Estimated by a model fitted to DFT

estimated r2SCAN+rVV10 run on tungsten disilicide (110)/Hf5Si3(0001) interface finished: work per unit area to separate the interface into two free surfaces = 3.84 J/m²
estimated r2SCAN+rVV10 run on zirconium(10-11)/molybdenum monocarbide (11-20) interface finished: work per unit area to separate the interface into two free surfaces = 4.54 J/m²
estimated r2SCAN+rVV10 run on titanium(0001)/dititanium carbide (100) interface finished: work per unit area to separate the interface into two free surfaces = 3.73 J/m²
estimated r2SCAN+rVV10 run on Fd-3m YIr2(111) on I4/mmm OsAl2(101) (remark: this method failed a lab check: work of separation) finished: work per unit area to separate the interface into two free surfaces = 4.14 J/m²
estimated r2SCAN+rVV10 run on LuPd(110)/Cu6Sn5(110) interface finished: work per unit area to separate the interface into two free surfaces = 2.49 J/m²
estimated r2SCAN+rVV10 run on titanium aluminum carbide 312 (0001)/Mg4Nb2O9(0001) interface (remark: this method failed a lab check: work of separation) finished: work per unit area to separate the interface into two free surfaces = 3.03 J/m²
estimated r2SCAN+rVV10 run on Pbca PdSe2(001) on P63/mmc WSe2(0001) finished: work per unit area to separate the interface into two free surfaces = 0.35 J/m²
estimated r2SCAN+rVV10 run on zirconium monosulfide (001)/copper germanium telluride (121) interface finished: work per unit area to separate the interface into two free surfaces = 0.7 J/m²
estimated r2SCAN+rVV10 run on Im-3m Li(100) on I41/amd TbVO4(110) (remark: this method failed a lab check: work of separation) finished: work per unit area to separate the interface into two free surfaces = 1.75 J/m²
estimated r2SCAN+rVV10 run on Al3Sc(111)/Nb-terminated niobium diboride (0001) interface (remark: this method has passed no lab check, and failed one on pairs that react) finished: reversible work per unit area to separate the interface into two free surfaces = 4.02 J/m²
estimated r2SCAN+rVV10 run on niobium(110)/platinum monogermanide (101) interface finished: work per unit area to separate the interface into two free surfaces = 4.02 J/m²
estimated r2SCAN+rVV10 run on niobium triselenide (001)/FeNi3(100) interface finished: work per unit area to separate the interface into two free surfaces = 2.63 J/m²